| Compound | Theory | Remark | Result |
|---|---|---|---|
| cadmium sulfide/In0.1875Al0.8125As0.1875Sb0.8125, (110) orientation, at the in-plane lattice constant of GaSb | ML-HSE06 + spin-orbit coupling | this method failed a lab check | valence band lineup (CdS measured from In0.1875Al0.8125As0.1875Sb0.8125) -1.59 eV |
| GaAs/In0.75Al0.25As on AlAs(001) | ML-HSE06 + spin-orbit coupling | this method failed a lab check | valence band lineup (GaAs measured from In0.75Al0.25As) -0.11 eV |
| Al0.75Ga0.25As/Si0.5Ge0.4375Sn0.0625 on Si0.75Ge0.25(001) | ML-HSE06 + spin-orbit coupling | this method failed a lab check | valence band lineup (Al0.75Ga0.25As measured from Si0.5Ge0.4375Sn0.0625) -0.65 eV |
| Si0.5625Ge0.4375/Zn0.4375Cd0.5625S, (110) orientation, at the in-plane lattice constant of Ge | ML-HSE06 + spin-orbit coupling | this method failed a lab check | valence band lineup (Si0.5625Ge0.4375 measured from Zn0.4375Cd0.5625S) 1.71 eV |
| In0.4375Al0.375Ga0.1875As/In0.25Al0.75As0.375Sb0.625, (001) orientation, at the in-plane lattice constant of InP | ML-HSE06 + spin-orbit coupling | this method failed a lab check | valence band lineup (In0.4375Al0.375Ga0.1875As measured from In0.25Al0.75As0.375Sb0.625) -0.52 eV |
| In0.1875Ga0.8125As0.25Sb0.75/indium arsenide, (001) orientation, at the in-plane lattice constant of In0.035Al0.965As | ML-HSE06 + spin-orbit coupling | this method failed a lab check | valence band lineup (In0.1875Ga0.8125As0.25Sb0.75 measured from InAs) 0.64 eV |
| InP0.75Sb0.25/CdS0.625Se0.375, (110) orientation, at the in-plane lattice constant of In0.875Al0.125P | ML-HSE06 + spin-orbit coupling | this method failed a lab check | valence band lineup (InP0.75Sb0.25 measured from CdS0.625Se0.375) 1.28 eV |
| In0.625Ga0.375As0.3125Sb0.6875/In0.625Al0.375P, (110) orientation, at the in-plane lattice constant of GaAs | ML-HSE06 + spin-orbit coupling | this method failed a lab check | valence band lineup (In0.625Ga0.375As0.3125Sb0.6875 measured from In0.625Al0.375P) 1.67 eV |
| In0.875Al0.125P/GaAs0.625Sb0.375, (001) orientation, at the in-plane lattice constant of InP | ML-HSE06 + spin-orbit coupling | this method failed a lab check | valence band lineup (In0.875Al0.125P measured from GaAs0.625Sb0.375) -0.82 eV |
| cadmium selenide/gallium arsenide, (001) orientation, at the in-plane lattice constant of In0.75Ga0.25P | ML-HSE06 + spin-orbit coupling | this method failed a lab check | valence band lineup (CdSe measured from GaAs) -0.71 eV |
| Zn0.3125Cd0.6875Se/In0.625Al0.375As0.5625Sb0.4375, (110) orientation, at the in-plane lattice constant of GaSb | ML-HSE06 + spin-orbit coupling | this method failed a lab check | valence band lineup (Zn0.3125Cd0.6875Se measured from In0.625Al0.375As0.5625Sb0.4375) -1.04 eV |
| indium phosphide/In0.375Al0.625Sb, (001) orientation, at the in-plane lattice constant of GaSb | ML-HSE06 + spin-orbit coupling | this method failed a lab check | valence band lineup (InP measured from In0.375Al0.625Sb) -0.72 eV |
| Al0.125Ga0.875N/Mg0.125Cd0.125Zn0.75O, (0001) orientation, at the in-plane lattice constant of GaN | ML-HSE06 + spin-orbit coupling | this method failed a lab check | valence band lineup (Al0.125Ga0.875N measured from Mg0.125Cd0.125Zn0.75O) -0.14 eV |
| zinc oxide/In0.375Al0.625N, (0001) orientation, at the in-plane lattice constant of AlN | ML-HSE06 + spin-orbit coupling | this method failed a lab check | valence band lineup (ZnO measured from In0.375Al0.625N) 0.02 eV |
| In0.3125Al0.6875As0.0625P0.9375/Al0.625Ga0.375As0.9375P0.0625, (110) orientation, at the in-plane lattice constant of Al0.75Ga0.25P | ML-HSE06 + spin-orbit coupling | this method failed a lab check | valence band lineup (In0.3125Al0.6875As0.0625P0.9375 measured from Al0.625Ga0.375As0.9375P0.0625) -0.50 eV |
| Si0.6875Ge0.3125/Si0.25Ge0.75, (110) orientation, at the in-plane lattice constant of GaAs | ML-HSE06 + spin-orbit coupling | this method failed a lab check | valence band lineup (Si0.6875Ge0.3125 measured from Si0.25Ge0.75) -0.25 eV |
| AlAs0.4375P0.5625/InAs0.9375P0.0625, (001) orientation, at the in-plane lattice constant of AlAs0.25Sb0.75 | ML-HSE06 + spin-orbit coupling | this method failed a lab check | valence band lineup (AlAs0.4375P0.5625 measured from InAs0.9375P0.0625) -0.34 eV |
| GaAs0.5Sb0.5/Zn0.8125Mg0.1875Se, (001) orientation, at the in-plane lattice constant of Zn0.75Cd0.25Se | ML-HSE06 + spin-orbit coupling | this method failed a lab check | valence band lineup (GaAs0.5Sb0.5 measured from Zn0.8125Mg0.1875Se) 1.59 eV |
| germanium/AlAs0.375Sb0.625, (001) orientation, at the in-plane lattice constant of InP | ML-HSE06 + spin-orbit coupling | this method failed a lab check | valence band lineup (Ge measured from AlAs0.375Sb0.625) 0.62 eV |
| Si0.5625Ge0.4375/tin, (110) orientation, at the in-plane lattice constant of Ge | ML-HSE06 + spin-orbit coupling | this method failed a lab check | valence band lineup (Si0.5625Ge0.4375 measured from Sn) -0.55 eV |
| In0.1875Al0.8125Sb/In0.125Al0.0625Ga0.8125As0.0625Sb0.9375, (001) orientation, at the in-plane lattice constant of In0.625Al0.375As | ML-HSE06 + spin-orbit coupling | this method failed a lab check | valence band lineup (In0.1875Al0.8125Sb measured from In0.125Al0.0625Ga0.8125As0.0625Sb0.9375) -0.27 eV |
| Al0.625Ga0.375Sb/indium antimonide, (001) orientation, at the in-plane lattice constant of In0.25Al0.75Sb | ML-HSE06 + spin-orbit coupling | this method failed a lab check | valence band lineup (Al0.625Ga0.375Sb measured from InSb) -0.41 eV |
| In0.75Ga0.25Sb/Al0.9375Ga0.0625Sb, (110) orientation, at the in-plane lattice constant of InSb | ML-HSE06 + spin-orbit coupling | this method failed a lab check | valence band lineup (In0.75Ga0.25Sb measured from Al0.9375Ga0.0625Sb) 0.24 eV |
| In0.5Ga0.5As0.875P0.125/In0.0625Ga0.9375As0.3125Sb0.6875 on GaAs(110) | ML-HSE06 + spin-orbit coupling | this method failed a lab check | valence band lineup (In0.5Ga0.5As0.875P0.125 measured from In0.0625Ga0.9375As0.3125Sb0.6875) -0.76 eV |